ML-HSE06 + spin-orbit coupling gives InAs0.8125P0.1875/Al0.75Ga0.25Sb on In0.125Al0.875Sb(001) (remark: this method failed a lab check) a VBO (InAs₀.₈₁₂₅P₀.₁₈₇₅ − Al₀.₇₅Ga₀.₂₅Sb) of -0.2 eV.
ML-HSE06 gives fluorine-site nitrogen (NF) in rhombohedral SnMnF₆ (R-3m, no. 166) (remark: further charges may be stable) a charge-state transition level (+/0) referenced to the VBM of 0.5 eV.